Estimated by a model fitted to DFT

compound, symmetry, system, theory, migration barrier [eV]
LaAlO3, R-3c, "boron diffusing interstitially, rhombohedral, q=-1", ML-HSE06, 1.92
HfZrO4, Pc, "copper diffusing interstitially, ordered ferroelectric, q=0", ML-estimated r2SCAN, 1.21